Values estimated by a neural network for materials that may not exist (not first-principles results)

compound  symmetry  system  theory  remark  result
NdZnMn  F-43m  -  ML-r2SCAN+rVV10  -  shear modulus μ 26.1 GPa
InP/Al0.125Ga0.875Sb on In0.75Ga0.25As(001)  -  -  ML-HSE06 + spin-orbit coupling  this method failed a lab check  conduction band offset (second layer relative to the first layer) 0.61 eV
tetragonal SrY4Sb4PtO7  No. 131  -  ML-DFT-HSE06  -  estimated bandgap 0.00 eV
CuAl(11-2) (C2/m)/Rb2PbCl6(111) (Fm-3m)  -  -  ML-r2SCAN+rVV10 with HSE06 band edges  this method failed a lab check  n-SBH -0.33 eV
glassy Sc0.64Si0.36Ox  -  -  ML-r2SCAN with HSE06's shift  a learned potential made the glass; this method failed a lab check  estimated Tauc gap 5.82 eV
rhombohedral ScGeSe3  No. 148  neutral Se vacancy, selenium-rich environment  ML-r2SCAN+rVV10  -  ΔEf 2.24 eV
orthorhombic Rb2CaCdSb2  No. 72  -  ML-r2SCAN+rVV10  -  estimated bandgap 1.33 eV
Ca0.5Pb0.5Zr0.75Sn0.25O3/BaxSr1−xHfO3 (x = 0.5) heterojunction on a (001) BaSnO3 substrate  -  -  an ML model of a dielectric-dependent hybrid + spin-orbit coupling  this method failed a lab check  valence band offset (first layer relative to the second layer) 1.29 eV
tetragonal CaIrSi2P  No. 107  -  ML-DFT-r2SCAN  -  bulk resistivity at room temperature 35.0 μΩ cm
cubic Mg6GeO8  No. 225  Sn-for-Ge substitution, optimal growth conditions for forming the defect  ML-r2SCAN with HSE06 band edges  further charges may be stable  E_form (EF at midgap) 0.84 eV
FrK2Ba2As3  P-62m  -  ML-r2SCAN and r2SCAN+rVV10  -  static dielectric constant 13.2
tetragonal Ti4NiCu  No. 123  -  ML-DFT-r2SCAN  -  ωp 3.56 eV
InxGa1−xP (x = 0.75)/MgS1−xSex (x = 0.6875) heterojunction on a (001) In0.8125Al0.1875P substrate  -  -  ML-HSE06 + spin-orbit coupling  this method failed a lab check  valence band offset (first layer relative to the second layer) 1.46 eV
(01-11)-oriented trigonal BeSnBi2 surface  No. 156  -  ML-DFT-r2SCAN  -  WF 4.38 eV
(201)-oriented orthorhombic Y3ThP4 surface  No. 65  -  ML-r2SCAN+rVV10  -  WF 3.28 eV
AlP1−xSbx (x = 0.9375)/AlxGa1−xSb (x = 0.3125) heterojunction on a (001) MgS0.3125Te0.6875 substrate  -  -  ML-HSE06 + spin-orbit coupling  this method failed a lab check  valence band offset (first layer relative to the second layer) -0.35 eV